1. a-Ti–Mg–O (24.5 at.% Ti, 13.2 at.% Mg and 62.3 at.% O): ML-r2SCAN+rVV10 (remark: a learned potential made the glass) density 3.7 g/cm³